Estimates from a network trained on simulations for possibly hypothetical materials (not first-principles results)

[ML-r²SCAN+rVV10] orthorhombic ZnSiN2 (010)/TiO2 (101) [P4_2/mnm] junction (remark: this method failed a lab check): work of separation W_sep = 2.4 J m-2
[ML-r²SCAN+rVV10] orthorhombic YScO3 (100)/rhombohedral CaSnO3 (0001) junction (remark: this method failed a lab check): work of separation W_sep = 1.0 J m-2
[ML-r²SCAN+rVV10] Cmcm TaB(111) on Fm-3m NaBr(100), fit 2 (remark: this method failed a lab check): work of separation W_sep = 0.6 J m-2
[ML-r²SCAN+rVV10] cubic Li (100)/trigonal La2O2S (0001) junction (remark: this method failed a lab check): work of separation W_sep = 0.8 J m-2
[ML-r²SCAN+rVV10] monoclinic In6S7 (100)/tetragonal MgGeAs2 (110) junction, fit 2 (remark: this method failed a lab check): work of separation W_sep = 0.9 J m-2
[ML-r²SCAN+rVV10] hexagonal Hf (0001)/cubic BeTe (110) junction (remark: this method failed a lab check): work of separation W_sep = 1.8 J m-2
[ML-r²SCAN+rVV10] tetragonal MnPt (001)/triclinic Mg2V2O7 (001) junction (remark: this method failed a lab check): work of separation W_sep = 1.5 J m-2
[ML-r²SCAN+rVV10] cubic YPt3 (110)/orthorhombic Sr2Ta2O7 (010) junction (remark: this method failed a lab check): work of separation W_sep = 1.5 J m-2
[ML-r²SCAN+rVV10] rhombohedral Pt3Te4 (0001)/tetragonal CdGeAs2 (101) junction (remark: this method failed a lab check): work of separation W_sep = 0.4 J m-2
[ML-r²SCAN+rVV10] cubic CaO (100)/orthorhombic GeF2 (101) junction (remark: this method failed a lab check): work of separation W_sep = 0.9 J m-2
[ML-r²SCAN+rVV10] cubic MgCu2 (100)/monoclinic BeP2 (11-1) junction (remark: this method failed a lab check): work of separation W_sep = 1.9 J m-2
[ML-r²SCAN+rVV10] cubic Li (110)/rhombohedral MgPSe3 (0001) junction (remark: this method failed a lab check): work of separation W_sep = 1.7 J m-2